Surrogate-model predictions

monoclinic hafnia (space group P21/c, monoclinic), defect pair of substitutional K on the Hf site and substitutional Mn on the Hf site
functional: ML-HSE06
binding energy for K_Hf′′′ + Mn_Hf′′ ⇌ (K_Hf–Mn_Hf)′′′′′ (positive means attraction): -1.03 eV

3C-SiC (space group F-43m), Al on C's site next to P on Si's site
functional: surrogate HSE06
binding energy for neutral pair from neutral constituents (positive means attraction): 2.29 eV